Estimated by a model fitted to DFT

According to surrogate r2SCAN+rVV10, Al (001) in contact with tugarinovite-type MoO2 (010) (remark: this method has passed no lab check, and failed one on pairs that react) has a work of separation of 2.64 J/m².
According to surrogate r2SCAN+rVV10, Pt2Si (100) grown on Hf5Ge3 (10-11) has a work of separation of 3.47 J/m².
According to surrogate r2SCAN+rVV10, PdCoO2 (01-12) grown on Pd7Se2 (001) has a work of separation of 1.54 J/m².
At the surrogate r2SCAN+rVV10 level, TaB2 (10-11) grown on Pd (100) shows a work of separation of 3.88 J/m².
At the surrogate r2SCAN+rVV10 level, Im-3m Mo(100) on P-4m2 InGaP2(112) [zincblende (110)] (remark: this method failed a lab check: work of separation) shows a work of separation of 3.58 J/m².
According to surrogate r2SCAN+rVV10, CaHI (001) grown on Sb2S3 (100) has a work of separation of 0.15 J/m².
According to surrogate r2SCAN+rVV10, Zr (10-10) grown on LaMg2 (111) has a work of separation of 2.46 J/m².
At the surrogate r2SCAN+rVV10 level, Mg (0001) in contact with anti-anatase-type Mo2N (101) (remark: this method has passed no lab check, and failed one on pairs that react) shows a work of separation of 2.52 J/m².
According to surrogate r2SCAN+rVV10, LaSb (100) grown on CoSi2 (111) has a work of separation of 1.6 J/m².
According to surrogate r2SCAN+rVV10, Fd-3m PrPt2(110) on P-4m2 AlInP2(001) [zincblende (100)] (remark: this method failed a lab check: work of separation) has a work of separation of 2.28 J/m².
According to surrogate r2SCAN+rVV10, Au (100) grown on Pt (110) has a work of separation of 3.09 J/m².
According to surrogate r2SCAN+rVV10, hexagonal MoTe2 (0001) grown on InGaAs2 (001) [zincblende (100)] has a work of separation of 0.31 J/m².
According to surrogate r2SCAN+rVV10, β-W (110) grown on KYS2 (10-14) (remark: this method failed a lab check: work of separation) has a work of separation of 1.41 J/m².
At the surrogate r2SCAN+rVV10 level, ZrSiS (001) grown on MoGe2 (100) shows a work of separation of 0.55 J/m².
At the surrogate r2SCAN+rVV10 level, I4/mcm Ir3Si(101) on Pm-3n Cr3Si(100) shows a work of separation of 4.9 J/m².
According to surrogate r2SCAN+rVV10, Pt2Ge3 (100) grown on Ti5Si3 (10-11) has a work of separation of 3.68 J/m².
At the surrogate r2SCAN+rVV10 level, Sc5Ge3 (10-10) grown on Ti (0001) shows a work of separation of 3.6 J/m².
At the surrogate r2SCAN+rVV10 level, CuS (0001) grown on NaI (100) (remark: this method failed a lab check: work of separation) shows a work of separation of 0.43 J/m².
According to surrogate r2SCAN+rVV10, NiSi2 (110) grown on Mg2Sn (110) (remark: this method failed a lab check: work of separation) has a work of separation of 1.43 J/m².
According to surrogate r2SCAN+rVV10, PrMg (110) grown on MoSi2 (001) has a work of separation of 3.07 J/m².
According to surrogate r2SCAN+rVV10, LaGa2 (0001) grown on Pb (111) has a work of separation of 1.8 J/m².
At the surrogate r2SCAN+rVV10 level, FeNi (001) grown on Ti3AlC (100) shows a work of separation of 3.77 J/m².
At the surrogate r2SCAN+rVV10 level, Ag (001) in contact with lithium metasilicate-type Li2SiO3 (100) (remark: this method failed a lab check: a work of adhesion's change between two substrates) shows a work of separation of 0.43 J/m².
At the surrogate r2SCAN+rVV10 level, Pm-3m MgAu(110) on Cmc21 Rb2S3(110) (remark: this method failed a lab check: work of separation) shows a work of separation of 0.67 J/m².